Formula; Space group; Case; Method; Median mean free path (MFP) of heat-conducting phonons [nm]
Cu2CdSnTe3S; Cm; at 300 K; ML-r2SCAN+rVV10; 110
CaGe23 (calcium germanide); Pm-3n, no. 223; temperature: 300 K; ML-r²SCAN; 111
Dy3Ge2Bi6I3O16; P4/mmm, no. 123; temperature: 300 K; ML-r²SCAN; 17
Rb2NaLiHf2S6; Pmm2, no. 25; temperature: 300 K; ML-r²SCAN; 15
ZnNiMnO4 (zinc nickel manganese oxide); Imma, no. 74; temperature: 300 K; ML-r2SCAN+U; 151
Ce2NiBiIrO9; Cmcm, no. 63; temperature: 300 K; ML-r²SCAN; 17
BiMnSbO6; I41/amd; at 300 K; ML-r2SCAN+U; 14
Ga2Cu2O5 (gallium copper oxide); C2/m, no. 12; temperature: 300 K; ML-r²SCAN; 42